A fitted model's guesses for possibly hypothetical materials (not first-principles results).

With ML-r2SCAN meta-GGA, we obtain for Ni3Ga3Al7 (space group #166) a vibrational free energy (1000 K) of -332 meV/atom.

Calculations on Os2SrO6 (space group #162) with ML-r2SCAN meta-GGA yield a vibrational free energy (1000 K) of -228 meV/atom.

With ML-r2SCAN+rVV10, we obtain for HgMg3Te4 (space group Pmn21) a vibrational free energy (1000 K) of -481 meV/atom.

Calculations on RbCaSb12O24 (space group I23) with ML-r2SCAN meta-GGA yield a vibrational free energy (1000 K) of -262 meV/atom.

Calculations on Zr4BeTe3 (space group Cmmm) with ML-r2SCAN meta-GGA yield a vibrational free energy (1000 K) of -391 meV/atom.

Calculations on ScYAs2 (space group #166) with ML-r2SCAN meta-GGA yield a vibrational free energy (1000 K) of -381 meV/atom.

With ML-r2SCAN+U, we obtain for RuAgF4 (space group Cmmm) a vibrational free energy (1000 K) of -335 meV/atom.

With ML-r2SCAN+rVV10, we obtain for U4Ca10O3 (space group #139) a vibrational free energy (1000 K) of -415 meV/atom.